Estimated by a model fitted to DFT

1. tetragonal ZrSiO$_{4}$ (space group I4$_{1}$/amd, no. 141), migration of the platinum interstitial, zircon-type, +2 charge state: ML-estimated HSE06 migration barrier 1.18 eV
2. tetragonal ZrO$_{2}$ (space group P4$_{2}$/nmc, no. 137), migration of the arsenic interstitial, tetragonal, +1 charge state: ML-estimated HSE06 migration barrier 1.34 eV
3. SiC (space group F-43m), In migration by the vacancy mechanism, 3C, on Si's site, paired with a vacancy of Si, charge +1: estimated HSE06 migration barrier 7.33 eV
4. SrTiO3 (space group I4/mcm), Al migration by the interstitial mechanism, tetragonal, charge +3: estimated r2SCAN migration barrier 0.8 eV
5. monoclinic HfO$_{2}$ (space group P2$_{1}$/c, no. 14), migration of the silicon interstitial, monoclinic, neutral: surrogate HSE06 migration barrier 2.33 eV
6. cubic ZnS (space group F$\bar{4}$3m, no. 216), migration of the tungsten interstitial, zinc-blende, +4 charge state: ML-predicted r2SCAN migration barrier 1.45 eV
7. cubic C (space group Fd$\bar{3}$m, no. 227), migration of the beryllium interstitial, diamond-cubic, neutral: surrogate r2SCAN migration barrier 1.33 eV
8. cubic Cu$_{2}$O (space group Pn$\bar{3}$m, no. 224), migration of the iron interstitial, cuprite, neutral: ML-estimated r2SCAN migration barrier 0.49 eV